Calculated results with some random noise added

approximate r2SCAN predicts that vacancy-assisted Y on Ge sites (with V_Ge) carrying total charge -5 in GeO2 (rutile) (remark: The guest and the vacancy have formal charges of one sign, so they may repel, and be kept together only by the definition) has a migration barrier (within the (1 1 0) plane) of 2.26 eV.